Approximate values: calculated results with some random noise added.

The value we adopt for the approximate r2SCAN meta-GGA vacancy formation energy of Mo-vacancy-assisted migration of Mo-site Cu in bcc Mo is 3.12 eV.
If you need the dopant energy at the interface relative to that in bulk AlN for selenium occupying the nitrogen site at the boundary between the AlN layer and the underlying GaN(0001) (areal density 2.85 × 10¹⁴ cm⁻²), approximate HSE06 hybrid DFT gives about -0.74 eV.
Note that the approximate PBE0 complex binding energy for V_{O}[-] + V_{O}[-] → (V_{O}–V_{O})[2-] (energy released on pairing) for a vacancy of O next to a vacancy of O in monoclinic HfO2 (P21/c) is about 0.16 eV.
With the approximate r2SCAN meta-GGA functional, the complex binding energy for Ti_{Si}[0] + V_{Si}[2-] → (Ti_{Si}–V_{Si})[2-] (energy released on pairing) for Ti on Si's site next to a vacancy of Si in β-Si3N4 (P63/m) (remark: the host may rearrange around Ti_Si–v_Si(-2); Ti_Si–v_Si can rearrange into a lower defect; v_Si can rearrange into a lower defect) works out to about 0.63 eV.
The value we adopt for the approximate HSE06 + SOC valence band discontinuity ΔEv (positive if higher in In0.25Al0.75N) of In0.25Al0.75N/In0.375Ga0.625N on ZnO(0001) (remark: this method failed a lab check: barrier for holes) is about -0.71 eV.
For reference, the approximate HSE06 + SOC segregation energy E_seg from the bulk for P_Si at the a-Ti0.62(Si,Ge)0.38/Si0.5Ge0.5 contact (sample 3, plane 1, site 1, neighbors: 3 Ti, 2 Ge, 1 Si) is about -1.6 eV.
For the TiRh3/Ga2AsP (001) interface (remark: this method failed its lab check), approximate r²SCAN with HSE06 band edges gives the barrier height ΦBp as 0.62 eV.
For the conduction band discontinuity ΔEc (positive if higher in SiB3) of a β-SiB3 (110)/post-perovskite CaPtO3 (010) heterostructure, approximate r²SCAN+rVV10 with HSE06 band edges yields about -0.3 eV.
In this work, the E_mig for 3D diffusion for interstitial Ta diffusion in α-quartz GeO2 (net charge +5) (remark: r2SCAN's barrier changed by +0.38 eV from the smaller supercell to the larger, so it may not be converged in the cell's size) at the approximate r2SCAN meta-GGA level is 1.82 eV.
According to approximate HSE06 hybrid DFT, the ΔEm for migration in the (0 0 1) plane for interstitial In diffusion in hexagonal BN (singly positive) equals 0.4 eV.
For Ta-vacancy-assisted migration of Ta-site Nb in bcc Ta, the E_bind of the vacancy-impurity complex (attractive if > 0) at the approximate r2SCAN meta-GGA level of theory is about 0.0 eV.
With the approximate r2SCAN meta-GGA functional, the (0/+) CTL above the VBM for a Ga–Ge defect pair (Ga_{Zr}–Ge_{Zr}) in monoclinic ZrO2 (No. 14) (remark: the host may rearrange around Ga_Zr–Ge_Zr(+1)) works out to -0.30 eV.
Density functional theory with approximate r2SCAN meta-GGA puts the lowest site segregation energy ΔE_seg for S in Ti at 600 K at -0.60 eV.
Property: work of separation per unit area; system: hexagonal PtSb (10-10) grown on orthorhombic Y3Ge4 (001); approximate r²SCAN+rVV10 value: about 2.4 J/m^2.
